Estimated by a model fitted to DFT

formula	theory	remark	work of separation [J/m²]
V$_3$Sb(110)/NaBr(110) interface	ML-r2SCAN+rVV10	this method failed a lab check: work of separation	0.83
NiTe$_2$(0001)/Ag$_2$O$_3$(010) interface	ML-r2SCAN+rVV10	this method failed a lab check: work of separation	2.59